We used a machine-learned model to estimate what the named method would give for every value below; these are not calculations or measurements. Some random noise has been added.

System: 3C-SiC with an empty C lattice site sitting right next to an interstitial Cr atom; functional: ML-HSE06; association energy (energy released on pairing, with all species neutral): 4.1 eV.
The ML-r2SCAN segregation energy for one Al atom in an interstitial position at the Si(001) face beneath a layer of Au2Ga (remark: an idealized interface) is -2.6 eV.
This section concerns a pair of adjacent defects in SiGe (F-43m) comprising one Zn atom in an interstitial position and Nb at an interstitial site (remark: all defects neutral), whose binding energy in ML-HSE06 is 1.00 eV.
The ML-HSE06 functional places the association energy (energy released on pairing, with all species neutral) for the Zn interstitial immediately neighbouring one Cd atom in place of a host Ge atom in SiGe (F-43m) at 2.1 eV.
Evaluating the separation energy per unit area (after relaxation, impurity kept on the side that minimizes the energy) for Pb(111) on rhombohedral trifluoride-type AlF3(01-12) with 8.3e14 B atoms per square centimetre between them (remark: this method failed a lab check: a work of adhesion's change between two substrates) with ML-r2SCAN+rVV10 gives 0.2 J/m².
For reference, the ML-HSE06 total complex binding energy (summed formation energies of the neutral constituents minus that of the neutral cluster) for a complex of one vacancy and one Se and three Sn on adjoining lattice sites in germanium is about 3.59 eV.
Next is the 1NN complex of the Hf_i defect with one B atom in place of a host Ca atom in fluorite CaF2, where ML-HSE06 puts the pair binding strength (energy by which the neutral pair lies below its separate neutral constituents) at 2.8 eV.
The table lists the ML-HSE06 neutral-state binding energy for SiGe, ordered as zinc blende (the real alloy is random) containing one Cu atom in an interstitial position and the Pt_Si substitutional defect as nearest neighbours as about 1.8 eV.
We report the ML-HSE06 binding energy (separated minus paired, all defects neutral) for the first-neighbour pair formed by one Al atom in place of a host Si atom and one Nb atom in place of a host Si atom in SiGe as 1.20 eV.
In this work, the pair stabilization energy (energy saved by combining two neutral defects into a neutral complex) for the first-neighbour pair formed by the B-on-Ge substitution and a single C interstitial in germanium at the ML-HSE06 level is about 2.2 eV.
If you need the interfacial segregation energy (energy at the preferred interface site, taking the semiconductor interior as zero) for In substituting for Si at the interface of amorphous Si0.6Ca0.4O1.16N0.29 on SiGe(001) (remark: an idealized interface; a learned potential made the glass), ML-r2SCAN gives -0.3 eV.
The ML-HSE06 number for the binding energy (neutral pair relative to its separate neutral parts, positive if bound) of substitutional Si on the Zr site next to Hf on the Zr sublattice in ZrO2 (P21/c) is 0.6 eV.
Here the binding energy (drop in energy from two distant neutral defects to one neutral pair) for the first-neighbour pair formed by the Mn interstitial and Mo at an interstitial site in zinc-blende CdTe is given by ML-HSE06 as 3.4 eV.
Next is a single N atom replacing O directly beside the Sc_i defect in rock-salt MgO, where ML-HSE06 puts the neutral-pair binding energy at 6.07 eV.
In ML-r2SCAN, the interfacial segregation energy associated with the Ti_i defect at the MoSi2/Ge(110) interface (remark: an idealized interface) is about -2.5 eV.
ML-HSE06 defect-pair binding energy (all species neutral, positive for attraction) for substitutional F on the C site paired with one Co atom in place of a host Si atom at nearest-neighbour distance in 3C-SiC: about 2.7 eV.
